Rough figures, taken from calculations and perturbed at random.

The approximate r2SCAN meta-GGA functional places the E_seg at the most stable site for La in the Ta matrix (T = 650 K) at -1.2 eV.
Applied to Re in the W matrix (T = 400 K), approximate r2SCAN meta-GGA gives the E_seg at the most stable site as -0.93 eV.
Evaluating the E_seg at the most stable site for Zn in the Ag matrix (T = 550 K) with approximate r2SCAN meta-GGA gives about -0.3 eV.
The approximate r2SCAN meta-GGA functional places the E_seg at the most stable site for sulfur in hexagonal close-packed cobalt at 700 K at -0.37 eV.
We consider Ta in the Ti matrix (T = 850 K), for which the approximate r2SCAN meta-GGA E_seg at the most stable site is -0.1 eV.
The approximate r2SCAN meta-GGA E_seg at the most stable site for Ru in the Ti matrix (T = 400 K) is about -0.66 eV.
Evaluating the E_seg at the most stable site for K in Al at 850 K with approximate r2SCAN meta-GGA gives about -2.3 eV.
The approximate r2SCAN meta-GGA prediction for the E_seg at the most stable site of Ag in the Pt matrix (T = 500 K) is about -0.28 eV.
For the E_seg at the most stable site of Br in the Ir matrix (T = 400 K), approximate r2SCAN meta-GGA yields about -2.13 eV.
With exchange and correlation described by approximate r2SCAN meta-GGA, the E_seg at the most stable site for O in Pt at 700 K is -1.36 eV.
Here the E_seg at the most stable site for Ta in the Au matrix (T = 700 K) is given by approximate r2SCAN meta-GGA as -0.4 eV.
